ML estimates for possibly hypothetical materials

Compound, Theory, Remark, Hole barrier from the first layer into the second [eV]
β-In0.25Ga1.75O3/β-Al1.5Ga0.5O3 on β-Al0.75In0.25GaO3(010), an ML model of a dielectric-dependent hybrid + spin-orbit coupling, this method failed a lab check, 0.11
"LaScO3/Ba0.5Pb0.5Zr0.75Ge0.25O3 heterojunction, coherently strained to (001)-oriented BiScO3", an ML model of a dielectric-dependent hybrid + spin-orbit coupling, this method failed a lab check, -0.49
"LaAlxLu1−xO3 (x = 0.5)/PbSnO3 heterojunction, coherently strained to (001)-oriented SrSn0.5Ti0.5O3", an ML model of a dielectric-dependent hybrid + spin-orbit coupling, this method failed a lab check, -0.33
PbSnO3/YSc0.5Lu0.5O3 on PbSn0.5Ti0.5O3(001), an ML model of a dielectric-dependent hybrid + spin-orbit coupling, this method failed a lab check, 0.23